Estimated by a model fitted to DFT

TiGa3 (112) [I4/mmm] on a NaCl (100) [Fm-3m] substrate by ML-estimated r²SCAN+rVV10 (remark: this method failed a lab check: work of separation) => work of separation 0.31 J/m²
TaTe2 (20-1) [C2/m] on a CuAu3 (111) [Pm-3m] substrate by ML-estimated r²SCAN+rVV10 => work of separation 0.92 J/m²
Hf (10-11) [P6_3/mmc] on a CaZrO3 (100) [Pnma] substrate by ML-estimated r²SCAN+rVV10 (remark: this method failed a lab check: work of separation) => work of separation 2.36 J/m²
P63/mmc Ti2InN(0001) on R-3m Sr2NI(0001) by ML-estimated r²SCAN+rVV10 (remark: this method failed a lab check: work of separation) => work of separation 0.73 J/m²
Al (111) bonded to Nb-terminated 211 MAX-type Nb2AlC (0001) by ML-estimated r²SCAN+rVV10 (remark: this method has passed no lab check, and failed one on pairs that react) => work of separation 3.96 J/m²
Im-3m W(111) on P6/mmm LaGa2(0001) by ML-estimated r²SCAN+rVV10 => work of separation 4.34 J/m²
Pm-3m HoHg(110) on Immm Nb3B4(101) by ML-estimated r²SCAN+rVV10 => work of separation 3.2 J/m²
NiSb (0001) [P6_3/mmc] on a Sr2NI (0001) [R-3m] substrate by ML-estimated r²SCAN+rVV10 (remark: this method failed a lab check: work of separation) => work of separation 0.64 J/m²
P4/mmm MnAl(201) on R-3m NaInSe2(01-12) by ML-estimated r²SCAN+rVV10 (remark: this method failed a lab check: work of separation) => work of separation 1.62 J/m²
PbSe (100) [Fm-3m] on a CaSO4 (010) [Cmcm] substrate by ML-estimated r²SCAN+rVV10 => work of separation 0.26 J/m²
R-3c PrAlO3(01-12) on Fd-3m Si(110) by ML-estimated r²SCAN+rVV10 => work of separation 1.68 J/m²
CuAu3 (100) [Pm-3m] on a Fe (110) [Im-3m] substrate by ML-estimated r²SCAN+rVV10 => work of separation 3.72 J/m²
I4/mcm Mo2B(001) on Fm-3m Al(110) by ML-estimated r²SCAN+rVV10 => work of separation 3.75 J/m²
I-42d CuAlS2(101) on C2/m In2Ge2O7(010) by ML-estimated r²SCAN+rVV10 => work of separation 0.93 J/m²
Cu (111) bonded to fluorite-type CeO2 (110) by ML-estimated r²SCAN+rVV10 (remark: this method failed a lab check: a work of adhesion's change between two substrates) => work of separation 1.24 J/m²
Fm-3m Pb(100) on Pm-3m Ti3AlN(110) by ML-estimated r²SCAN+rVV10 => work of separation 2.59 J/m²